Estimates for ideal, clean interfaces

According to ML-estimated r²SCAN+rVV10, I4/mcm Hf2Ge(211) on P6/mmm ScB2(10-11) has a work of separation of 3.14 J/m².
At the ML-estimated r²SCAN+rVV10 level, the P42/mnm MoO2(001)/Cmcm CaAg(010) interface shows a work of separation of 1.97 J/m².
At the ML-estimated r²SCAN+rVV10 level, the Pmc21 ScAlN2(010) [wurtzite (10-10)]/I4/m Ba2CaWO6(112) interface shows a work of separation of 1.95 J/m².
At the ML-estimated r²SCAN+rVV10 level, the Ia-3 La2O3(110)/Pna21 BiInO3(100) interface shows a work of separation of 1.37 J/m².
According to ML-estimated r²SCAN+rVV10, the Pm-3n W(100)/P6/mmm LaCu2(0001) interface has a work of separation of 4.03 J/m².
According to ML-estimated r²SCAN+rVV10, Cu(111) on La2SiO5(−101) (X1 oxyorthosilicate structure) (remark: this method failed a lab check: a work of adhesion's change between two substrates) has a work of separation of 0.88 J/m².
According to ML-estimated r²SCAN+rVV10, Fd-3m PrMg2(110) on C2/m Ga2O3(100) (remark: this method failed a lab check: work of separation) has a work of separation of 1.47 J/m².
At the ML-estimated r²SCAN+rVV10 level, the P4/nmm NdOCl(001)/Pnma SrHfO3(001) interface shows a work of separation of 0.82 J/m².
According to ML-estimated r²SCAN+rVV10, the Pm-3m ScPt(110)/I-43m Pd16S7(110) interface has a work of separation of 3.16 J/m².
At the ML-estimated r²SCAN+rVV10 level, I4/mmm Cs2HgO2(110) on P-3m1 HfS2(0001) shows a work of separation of 0.3 J/m².
According to ML-estimated r²SCAN+rVV10, the Im-3m W(111)/C2/m NiPS3(001) interface (remark: this method failed a lab check: work of separation) has a work of separation of 2.58 J/m².
At the ML-estimated r²SCAN+rVV10 level, CuAu(101) on Ta2O5(100) (B-type pentoxide structure) (remark: this method failed a lab check: a work of adhesion's change between two substrates) shows a work of separation of 0.82 J/m².
At the ML-estimated r²SCAN+rVV10 level, the Pm-3m Ni3Si(110)/R-3m CuInO2(11-20) interface (remark: this method failed a lab check: work of separation) shows a work of separation of 2.62 J/m².
At the ML-estimated r²SCAN+rVV10 level, the P63/mmc ZrNi3(0001)/F-43m AgI(111)B interface (remark: this method failed a lab check: work of separation) shows a work of separation of 1.61 J/m².
At the ML-estimated r²SCAN+rVV10 level, R-3c Al2O3(0001) on P63mc PbI2(0001) shows a work of separation of 0.37 J/m².
According to ML-estimated r²SCAN+rVV10, the F-43m ZnTe(110)/P2/c ScNbO4(110) interface has a work of separation of 0.38 J/m².
At the ML-estimated r²SCAN+rVV10 level, the C2/m Ni3Sn4(100)/Fm-3m VN(100) interface shows a work of separation of 1.95 J/m².
According to ML-estimated r²SCAN+rVV10, the Cmcm CaAg(010)/R-3m MoB2(10-14) interface has a work of separation of 2.01 J/m².
According to ML-estimated r²SCAN+rVV10, the Fm-3m NiSi2(110)/Im-3m Nb(110) interface has a work of separation of 3.99 J/m².
At the ML-estimated r²SCAN+rVV10 level, the Pm-3m PrCd(110)/C2/m Nb2Se(100) interface shows a work of separation of 1.84 J/m².
At the ML-estimated r²SCAN+rVV10 level, the Pnma SrNbO3(010)/Pm-3m PrMg(100) interface shows a work of separation of 2.88 J/m².
At the ML-estimated r²SCAN+rVV10 level, the P21/c Ag2SiS3(001)/F-43m GaN(100) interface shows a work of separation of 2.03 J/m².
According to ML-estimated r²SCAN+rVV10, the I-4 Zr3Te(100)/Pm-3m PrCd(110) interface has a work of separation of 2.12 J/m².
According to ML-estimated r²SCAN+rVV10, P63/mmc NiSb(0001) on R-3m YOF(0001) (remark: this method failed a lab check: work of separation) has a work of separation of 1.14 J/m².